# Machine-learning estimates for real and hypothetical materials

At the ML-HSE06 level, Hg<sub>2</sub>CaO<sub>2</sub> (Cmc2<sub>1</sub>, no. 36) shows a clamped-ion dielectric permittivity ε(∞) of 5.59.
According to ML-r2SCAN+rVV10 with HSE06 band edges, a Nb(110) coating on SnO<sub>2</sub>(101) has an E<sub>c</sub> − E<sub>F</sub> at the interface of -0.33 eV.